Machine-learning estimates, not calculations

A defect pair of indium incorporated on the cerium sublattice and nitrogen in an interstitial position in ceria (cerium dioxide) [Fm$\bar{3}$m] was studied in ML-predicted HSE06 (remark: shallow levels aren't counted), where its E$_c$ − ε(2-/-) equals 1.05 eV.
Within estimated HSE06, a defect pair of nitrogen in an interstitial position and nitrogen in an interstitial position in diamond (carbon) (remark: shallow levels aren't counted) is found to have an E$_c$ − ε(2-/0) of 0.48 eV.
Within ML-estimated HSE06, a defect pair of sulfur incorporated on the oxygen sublattice and chromium in an interstitial position in hexagonal lanthana (remark: shallow levels aren't counted) is found to have a donor ionization energy (0/+) of 1.65 eV.
Within ML-estimated HSE06, a defect pair of carbon incorporated on the oxygen sublattice and nitrogen incorporated on the oxygen sublattice in β-gallium(III) oxide [C2/m] (remark: shallow levels aren't counted) is found to have an E$_c$ − ε(3+/4+) of 3.23 eV.
Within surrogate HSE06, Sc on Si's site next to Y on Si's site in α-quartz SiO2 [P3221] (remark: shallow levels aren't counted) is found to have an E$_c$ − ε(-/0) of 5.76 eV.
A defect pair of rhenium incorporated on the hafnium sublattice and rhenium incorporated on the hafnium sublattice in orthorhombic HfO$_2$ (hafnia) [Pca2$_1$] was studied in ML-predicted HSE06 (remark: shallow levels aren't counted), where its donor ionization energy (0/+) equals 2.25 eV.
A defect pair of magnesium incorporated on the zinc sublattice and cobalt in an interstitial position in sphalerite zinc telluride was studied in ML-predicted HSE06 (remark: shallow levels aren't counted), where its E$_c$ − ε(-/0) equals 0.08 eV.
Mg on Ga's site next to Ta on Ga's site in zinc-blende GaAs [F-43m] was studied in ML-predicted HSE06 (remark: shallow levels aren't counted), where its donor ionization energy (0/+) equals 0.48 eV.